Estimated by a model fitted to DFT

estimated HSE06 predicts that the Cl-Y pair (Cl_i–Y_Si) in Si2N2O (Cmc21, #36) (remark: shallow levels aren't counted) has a (+/0) charge transition level above the VBM of 0.68 eV.
surrogate HSE06 gives the N-F pair (N_i–F_i) in 4H-SiC (remark: shallow levels aren't counted) a (+/0) charge transition level above the VBM of 0.92 eV.
ML-estimated HSE06 predicts that the Re-Li pair (ReBe–LiBe) in wurtzite BeO (remark: shallow levels aren't counted) has a (+/0) charge transition level above the VBM of 4.35 eV.
ML-predicted HSE06 predicts that Fe on Al's site next to Sb on Al's site in alpha-Al2O3 (R-3c) (remark: shallow levels aren't counted) has a (-/2-) charge transition level above the VBM of 7.14 eV.
estimated HSE06 predicts that the Li-K pair (LiAl–KAl) in wurtzite AlN (remark: shallow levels aren't counted) has a (0/-) charge transition level above the VBM of 1.84 eV.
estimated HSE06 gives the Sc-Hf pair (ScGe–HfGe) in hexagonal GeO2 (remark: shallow levels aren't counted) a (+/0) charge transition level above the VBM of 1.11 eV.
ML-predicted HSE06 predicts that the Li-W pair (Li_i–W_Ga) in cubic GaAs (remark: shallow levels aren't counted) has a (+/0) charge transition level above the VBM of 0.91 eV.
ML-predicted HSE06 predicts that Fe on Hf's site next to S on O's site in HfO2 (Pca21) (remark: shallow levels aren't counted) has a (+/-) charge transition level above the VBM of 2.33 eV.
estimated HSE06 gives the Cl-Al pair (ClSe–AlW) in 2H-WSe2 (P63/mmc, #194) (remark: shallow levels aren't counted) a (0/-) charge transition level above the VBM of 0.12 eV.
surrogate HSE06 gives the Co-Sc pair (Co_i–Sc_W) in 2H-WS2 (P63/mmc, #194) (remark: shallow levels aren't counted) a (0/-) charge transition level above the VBM of 0.23 eV.
estimated HSE06 predicts that the Si-C pair (SiB–CN) in h-BN (remark: shallow levels aren't counted) has a (0/-) charge transition level above the VBM of 4.93 eV.
surrogate HSE06 predicts that the F-Cu pair (F_i–Cu_Si) in low quartz (SiO2) (remark: shallow levels aren't counted) has a (2-/3-) charge transition level above the VBM of 4.54 eV.
ML-HSE06 gives the W-Al pair (WY–AlY) in cubic Y2O3 (remark: shallow levels aren't counted) a (0/-) charge transition level above the VBM of 4.99 eV.
ML-HSE06 predicts that the F-C pair (F_i–C_Ga) in β-Ga2O3 (C2/m, #12) (remark: shallow levels aren't counted) has a (2+/+) charge transition level above the VBM of 0.46 eV.
surrogate HSE06 gives Se on O's site next to interstitial Cu in rutile TiO2 (P42/mnm) (remark: shallow levels aren't counted) a (2+/+) charge transition level above the VBM of 1.7 eV.
ML-estimated HSE06 gives the H-Al pair (H_i–Al_B) in c-BAs (remark: shallow levels aren't counted) a (0/-) charge transition level above the VBM of 0.88 eV.
ML-estimated HSE06 predicts that the vacancy-Ti pair (VIn–TiIn) in zinc-blende InP (remark: shallow levels aren't counted) has a (+/0) charge transition level above the VBM of 0.24 eV.
estimated HSE06 gives the Re-Ba pair (ReZr–BaHf) in HfZrO4 (Pc, #7) (chemically ordered alloy) (remark: shallow levels aren't counted) a (2-/3-) charge transition level above the VBM of 4.82 eV.
ML-HSE06 gives the N-Cu pair (N_i–Cu_Ca) in cubic CaF2 (remark: shallow levels aren't counted) a (0/-) charge transition level above the VBM of 4.37 eV.
ML-estimated HSE06 gives the Zr-Ga pair (ZrMo–GaS) in molybdenite (MoS2) (P63/mmc, #194) (remark: shallow levels aren't counted) a (-/2-) charge transition level above the VBM of 1.33 eV.
ML-estimated HSE06 gives the Sb-Ru pair (SbSi–RuSi) in zinc-blende SiGe (F-43m, #216) (chemically ordered alloy) (remark: shallow levels aren't counted) a (2+/+) charge transition level above the VBM of 0.23 eV.
ML-HSE06 gives Br on N's site next to interstitial Cr in β-Si3N4 (P63/m) (remark: shallow levels aren't counted) a (4+/3+) charge transition level above the VBM of 0.57 eV.
ML-estimated HSE06 predicts that the Li-P pair (Li_i–P_Ge) in diamond-cubic Ge (Fd-3m, #227) (remark: shallow levels aren't counted) has a (2+/0) charge transition level above the VBM of 0.55 eV.
ML-estimated HSE06 predicts that the La-B pair (LaIn–BIn) in cubic In2O3 (remark: shallow levels aren't counted) has a (2+/+) charge transition level above the VBM of 0.29 eV.